{"compound": "Hf2O(AsO4)2", "space_group": "Cmce", "method": "ML-r2SCAN + spin-orbit coupling", "valence spin splitting coefficient α [eV Å]": 0.000}
{"compound": "RbPaAs₂", "space_group": "No. 166", "method": "ML-r2SCAN + spin-orbit coupling", "valence spin splitting coefficient α [eV Å]": 0.000}
{"compound": "Rb2KSbCl6", "space_group": "Fm-3m", "method": "ML-r2SCAN + spin-orbit coupling", "valence spin splitting coefficient α [eV Å]": 0.000}
{"compound": "C₁₄H₂₈N₂O₈", "space_group": "No. 2", "method": "ML-r2SCAN + spin-orbit coupling", "valence spin splitting coefficient α [eV Å]": 0.000}
{"compound": "Ca₂ClBr₃", "space_group": "No. 164", "method": "ML-r2SCAN + spin-orbit coupling", "valence spin splitting coefficient α [eV Å]": 0.000}
{"compound": "KLiBa₂(BO₃)₂", "space_group": "No. 12", "method": "ML-r2SCAN + spin-orbit coupling", "valence spin splitting coefficient α [eV Å]": 0.000}
{"compound": "CaCoBO₄", "space_group": "No. 11", "method": "ML-r2SCAN + spin-orbit coupling", "valence spin splitting coefficient α [eV Å]": 0.000}
{"compound": "Na2Pb3ThO6", "space_group": "C2/m", "method": "ML-r2SCAN + spin-orbit coupling", "valence spin splitting coefficient α [eV Å]": 0.000}
{"compound": "RbLiBa₂Cl₆", "space_group": "No. 146", "method": "ML-r2SCAN + spin-orbit coupling", "valence spin splitting coefficient α [eV Å]": 0.095}
{"compound": "Y3SeF7", "space_group": "P3m1", "method": "ML-r2SCAN + spin-orbit coupling", "valence spin splitting coefficient α [eV Å]": 0.082}
{"compound": "MgF₂", "space_group": "No. 164", "method": "ML-r2SCAN + spin-orbit coupling", "valence spin splitting coefficient α [eV Å]": 0.000}
{"compound": "C₈H₁₂CdN₆O₄", "space_group": "No. 4", "method": "ML-r2SCAN + spin-orbit coupling", "valence spin splitting coefficient α [eV Å]": 0.061}
{"compound": "CsK2InCl6", "space_group": "R3", "method": "ML-r2SCAN + spin-orbit coupling", "valence spin splitting coefficient α [eV Å]": 0.095}
{"compound": "Ca3ReO6", "space_group": "P-1", "method": "ML-r2SCAN + spin-orbit coupling", "valence spin splitting coefficient α [eV Å]": 0.000}
{"compound": "Ag₂CdGeSSe₃", "space_group": "No. 8", "method": "ML-r2SCAN + spin-orbit coupling", "valence spin splitting coefficient α [eV Å]": 0.305}
{"compound": "Cs₂InAsTe", "space_group": "No. 12", "method": "ML-r2SCAN + spin-orbit coupling", "valence spin splitting coefficient α [eV Å]": 0.000}
{"compound": "C₁₅H₁₁BrO", "space_group": "No. 2", "method": "ML-r2SCAN + spin-orbit coupling", "valence spin splitting coefficient α [eV Å]": 0.000}
{"compound": "GaWN₃", "space_group": "No. 63", "method": "ML-r2SCAN + spin-orbit coupling", "valence spin splitting coefficient α [eV Å]": 0.000}
{"compound": "C₁₂Tl₆N₄O₂S", "space_group": "No. 2", "method": "ML-r2SCAN + spin-orbit coupling", "valence spin splitting coefficient α [eV Å]": 0.000}
{"compound": "KRhS₂", "space_group": "No. 166", "method": "ML-r2SCAN + spin-orbit coupling", "valence spin splitting coefficient α [eV Å]": 0.000}
{"compound": "CaSrSi", "space_group": "No. 129", "method": "ML-r2SCAN + spin-orbit coupling", "valence spin splitting coefficient α [eV Å]": 0.000}
{"compound": "Cs₂CuTaS₄", "space_group": "No. 70", "method": "ML-r2SCAN + spin-orbit coupling", "valence spin splitting coefficient α [eV Å]": 0.000}
{"compound": "CWO₄", "space_group": "No. 14", "method": "ML-r2SCAN + spin-orbit coupling", "valence spin splitting coefficient α [eV Å]": 0.000}
{"compound": "SrAg₂O₂", "space_group": "No. 141", "method": "ML-r2SCAN + spin-orbit coupling", "valence spin splitting coefficient α [eV Å]": 0.000}